To the reader: each result here is what a machine-learned model estimates the named functional would give, not a calculation or measurement. Some random noise has been added.

With exchange and correlation described by surrogate r2SCAN+rVV10, the work of separation for an overlayer of Zn(0001) on C49-type TiSi2(001) with Cl at a coverage of 0.17 ML at the buried interface (remark: this method has passed no lab check, and failed one on pairs that react) is about 0.9 J/m2.
For P at a site normally held by As and the P-on-As substitution side by side in InGaAs2 (P-4m2) (remark: all defects neutral), surrogate HSE06 gives the pair binding energy as 0.6 eV.
Note on the Bi(0001)/Al-ended V2AlC(0001) (211 MAX structure) junction incorporating a sheet density of 9.6e14 B atoms per cm² (remark: not checked against measurements): work of adhesion (energy per area to part the interface into relaxed surfaces, leaving the impurity where the energy is lower) with surrogate r2SCAN is about 0.1 J/m2.
Turning to a film of Cu(111) on bixbyite-type Y2O3(110) with N at a coverage of 2/3 ML at the interface (remark: this method failed a lab check: a work of adhesion's change between two substrates), the surrogate r2SCAN+rVV10 interfacial work of separation (both surfaces relaxed, impurity retained by the one that binds it more strongly) amounts to 0.2 J/m2.
The predicted binding energy (cost of moving the two defects far apart, all species neutral) for the nearest-neighbour configuration of one Pt atom in an interstitial position and the Fe interstitial in Al2O3 (R-3c), using surrogate HSE06, is 1.3 eV.
The short answer is that the surrogate r2SCAN interfacial dopant segregation energy for amorphous Y2O3 on Si(001) with the Cl_i defect at the interface (remark: an idealized interface; a learned potential made the glass) is -5.6 eV.
[surrogate r2SCAN] The bulk-to-interface transfer energy (dopant energy at the best interface site minus that in the semiconductor) for the ZrNi2Si2/Si(001) interface with the Mn_i defect (remark: an idealized interface) is -1.54 eV.
The entry for an extra Au atom between lattice sites directly beside one Ag atom in place of a host Si atom in Si (Fd-3m) records the surrogate HSE06 neutral binding energy (referenced to the two isolated neutral defects, positive if pairing is favoured) as 1.28 eV.
If you need the dopant segregation energy for a single Ag interstitial at an interface site in the NiGe (MnP type)/SiGe(110) stack (remark: an idealized interface), surrogate r2SCAN gives -1.62 eV.
For the complex formed when the Pd interstitial joins the InV cluster in Ge (remark: all defects neutral), the binding energy of the added interstitial at the surrogate HSE06 level of theory is about 2.35 eV.
Within surrogate r2SCAN, the relaxed work of separation (cost per unit area of detaching the film, with the impurity on the more favourable face) for the Cu(111)/Ga2O3(100) (β-gallia structure) interface with C at 0.30 monolayer coverage (remark: not checked against measurements) comes to 0.1 J/m2.
The surrogate r2SCAN+rVV10 value of the relaxed film-substrate work of separation for Tl(0001) deposited over B at a coverage of 0.67 ML on scheelite-type BaWO4(001) (remark: this method failed a lab check: a work of adhesion's change between two substrates) is 0.5 J/m².
For the work of separation (relaxed, with the impurity staying on whichever surface gives the lower energy) of Nb(110) bonded to β-YF3-type YF3(010) with F impurities at 3.6e14 cm⁻² in between (remark: not checked against measurements), surrogate r2SCAN yields 0.65 J/m².
Property: pairing energy (isolated neutral defects minus neutral pair, positive if bound); system: the first-neighbour pair formed by Bi occupying one N site and one Sc atom in an interstitial position in bulk hexagonal BN; surrogate HSE06 value: 0.8 eV.
In surrogate HSE06, the binding energy (drop in energy from two distant neutral defects to one neutral pair) associated with interstitial Mn and substitutional As on the Mg site side by side in rock-salt MgO is 4.1 eV.
Using surrogate r2SCAN, we find that the interface segregation energy (referenced to the dopant inside the semiconductor, negative if the best interface site attracts it) for Te on a host lattice site at the plane of contact between Hf5Si3 and Ge(001) (remark: an idealized interface) is -2.7 eV.
The table lists the surrogate r2SCAN segregation energy for the Zr interstitial at the interface between IrO2 (rutile type) and Ge(001) (remark: an idealized interface) as -6.4 eV.
